# Values estimated by a neural network for materials that may not exist (not first-principles results)

Nb8Si11As5 (Amm2, #38)
functional: ML-r2SCAN meta-GGA
estimated band-gap energy: 0.00 eV

amorphous N46Hf38Nb16 oxide
functional: ML-r²SCAN+rVV10
remark: a learned potential made the glass
formation energy per atom: -2.59 eV atom⁻¹

lithium nitride (10-10) covered by Ni3Sn4(20-1)
functional: ML-r²SCAN+rVV10 with HSE06 band edges
remark: this method failed a lab check
n-type barrier height: 0.56 eV

Sc3As2S (P63/mmc, #194)
functional: ML-DFT (PBEsol)
electron-phonon resistivity at 300 K: 19.0 μΩ·cm

Y2CuIn3 (Cm, #8), (001) surface plane
functional: ML-r2SCAN meta-GGA
work function Φ: 3.83 eV

Ag2CdSiS4 (I-42m, #121), (001) surface plane
functional: ML-r²SCAN+rVV10
E_surf: 0.50 J m⁻²

Mg0.6875Hg0.3125Se/Al0.125In0.875P heterojunction, coherently strained to (001)-oriented Al0.25Ga0.75As
functional: ML-HSE06 + spin-orbit coupling
remark: this method failed a lab check
VBM of Hg0.3125Mg0.6875Se relative to In0.875Al0.125P: -0.47 eV

Ce2Zn4Ga2Ge2O13 (P422, #89), (112) surface plane
functional: ML-r²SCAN+U
valence band maximum below the vacuum level: 4.47 eV